Rough figures, taken from calculations and perturbed at random

approximate HSE06 run on α-aluminum oxide (space group R-3c), Zn_Al-N_O pair finished: binding energy (positive if they attract) (N_O(+1) + Zn_Al(-1) → N_O–Zn_Al(0)) = 0.85 eV
approximate HSE06 run on monoclinic HfO2 (space group P21/c), S on O's site next to Sc on Hf's site (remark: a level of S_O–Sc_Hf may be missing) finished: binding energy (positive if they attract) (between neutral defects) = 1.71 eV
approximate HSE06 run on monoclinic zirconium dioxide, H_i-V_Zr pair (remark: the host may rearrange around v_Zr–H_i(0); the host may rearrange around v_Zr(0); v_Zr can rearrange into a lower defect) finished: binding energy (positive if they attract) (between neutral defects) = 5.23 eV
approximate HSE06 run on 4H-silicon carbide, Si_C-N_C pair finished: binding energy (positive if they attract) (N_C(+1) + Si_C(0) + 2 e⁻ → N_C–Si_C(-1)) = -0.26 eV
approximate HSE06 run on wurtzite gallium nitride (space group P6_3mc), Sn_Ga-C_Ga pair finished: binding energy (positive if they attract) (Fermi level at the conduction band's bottom) = 1.19 eV